{"formula": "BiRhF₆", "sg": "C2", "xc": "ML-r2SCAN + SOC", "valence-band spin splitting [meV]": 27.8}
{"formula": "He₂Ba₃Ra₃Po₆", "sg": "R3̄m", "xc": "ML-r2SCAN + SOC", "valence-band spin splitting [meV]": 0.0}
{"formula": "Ba₂Sn₂Si₃O₁₂", "sg": "P6̄", "xc": "ML-r2SCAN + SOC", "valence-band spin splitting [meV]": 0.0}
{"formula": "barium tetrafluoroborate (Ba(BF₄)₂)", "sg": "C2/m", "xc": "ML-r2SCAN + SOC", "valence-band spin splitting [meV]": 0.0}
{"formula": "GdV(PO₄)₂", "sg": "C2", "xc": "ML-r2SCAN + SOC", "valence-band spin splitting [meV]": 0.3}
{"formula": "KAgScCl5", "sg": "C2/c", "xc": "ML-r2SCAN + SOC", "valence-band spin splitting [meV]": 0.0}
{"formula": "BeMgGe₂As₄", "sg": "I4̄", "xc": "ML-r2SCAN + SOC", "valence-band spin splitting [meV]": 0.1}
{"formula": "Rb₃Ca₂PaSe₆", "sg": "P1̄", "xc": "ML-r2SCAN + SOC", "valence-band spin splitting [meV]": 0.0}